MgSi19Sn3Pd2 [C2/m, #12] by ML-r2SCAN => plasma frequency 1.73 eV
AlNbTi6 [R-3m, #166] by ML-r2SCAN => plasma frequency 2.46 eV
TmGe5Se4 [I4/mmm] by ML-r2SCAN+rVV10 => plasma frequency 3.74 eV
Co6Sc3YP5 [P-6m2, #187] by ML-r2SCAN => plasma frequency 1.96 eV
Al3NbMg2 [R-3m, #166] by ML-r2SCAN => plasma frequency 3.90 eV
ordered YSb0.8P0.2 [I4/mmm, #139] by ML-r2SCAN+rVV10 => plasma frequency 1.84 eV
Hf2Al7Sr2 [C2/m, #12] by ML-r2SCAN => plasma frequency 2.97 eV
WFeRh2 [I4/mmm] by ML-r2SCAN => plasma frequency 5.38 eV
Ru4Pd3AgGa2Zn2 [R3, #146] by ML-r2SCAN => plasma frequency 3.30 eV
AuPdNiTi [I-4m2, #119] by ML-r2SCAN => plasma frequency 4.12 eV
RhCoZn4Sn2 [P-6m2] by ML-r2SCAN => plasma frequency 4.10 eV
Ir2Y5Ge [I4/mcm, #140] by ML-r2SCAN => plasma frequency 2.23 eV
BiZnCs [P63/mmc, #194] by ML-r2SCAN => plasma frequency 0.89 eV
Rh6Si5 [C2/c, #15] by ML-r2SCAN => plasma frequency 2.72 eV
Ru4Cu3BaO10 [C2/m, #12] by ML-r2SCAN => plasma frequency 1.15 eV
Sn3Se2S [Immm, #71] by ML-r2SCAN+rVV10 => plasma frequency 1.22 eV
Ni18Cu22Co11La15 [Cmmm, #65] by ML-r2SCAN => plasma frequency 1.89 eV
AuPt2Bi3Sr9 [Pnma, #62] by ML-r2SCAN => plasma frequency 0.96 eV
CaCu2Ga2 [P4/nmm] by ML-r2SCAN => plasma frequency 6.00 eV
AlHf2Ge3 [Amm2, #38] by ML-r2SCAN, from the Fermi surface => mean plasma frequency 3.87 eV
Mn3Sr2Ge5 [I41md, #109] by ML-r2SCAN => plasma frequency 2.12 eV
RhPdMg4 [C2/c, #15] by ML-r2SCAN => plasma frequency 4.53 eV
GaZn2Ir5B2 [P4/mbm, #127] by ML-r2SCAN => plasma frequency 4.52 eV
Sc2InN4 [Fd-3m] by ML-r2SCAN => plasma frequency 2.61 eV
RuMoNi4TiHf [I-42m, #121] by ML-r2SCAN => plasma frequency 3.30 eV
Hf2InPdSc4 [R-3m, #166] by ML-r2SCAN => plasma frequency 2.53 eV
La6P3TeSe2 [C2/m, #12] by ML-r2SCAN+rVV10 => plasma frequency 3.51 eV
Zn2ThN2 [P63, #173] by ML-r2SCAN, from the Fermi surface => mean plasma frequency 2.63 eV
Sn4PSe3 [R3m, #160] by ML-r2SCAN+rVV10 => plasma frequency 3.28 eV
FeW5 [Cmmm, #65] by ML-r2SCAN => plasma frequency 4.79 eV
BiIr4S8 [C2/m] by ML-r2SCAN => plasma frequency 1.54 eV
Ga7Ag5Mg [Imm2, #44] by ML-r2SCAN => plasma frequency 5.28 eV